ML-r2SCAN+rVV10 gives (H₃O)₂SeO₄·6H₂O (space group Cc) an electron effective mass m* of 0.66 m_e.
ML-r2SCAN meta-GGA gives Zr₃Cd(001) surface (space group P4/nmm) a surface energy of 1.14 J m-2.